Approximate values from a learned model for possibly hypothetical materials:

C₃H₃FOSe₂ (P2₁/c, No. 14) by ML-r2SCAN+rVV10 -> hole effective mass 2.83 m_0